Estimates for ideal, clean interfaces

Compound  Theory  Remark  Result
Ag(111)/tungsten carbide-type MoC(10−10)  ML-predicted r2SCAN+rVV10  this method has passed no lab check, and failed one on pairs that react  interface separation energy 2.55 J m-2
ScB12(110) grown on In2O3(110)  ML-predicted r2SCAN+rVV10  this method failed a lab check: work of separation  work of separation per unit area 3.17 J m-2